Neural-network predictions (not calculations)

We ran ML-r2SCAN+rVV10 on a Ru (10-11) contact to ML PtSe₂ and found that its unrelaxed W_sep is 2.15 J m⁻².
We ran ML-r2SCAN+rVV10 on an Au (110) contact to ML SnSe and found that its unrelaxed W_sep is 1.10 J m⁻².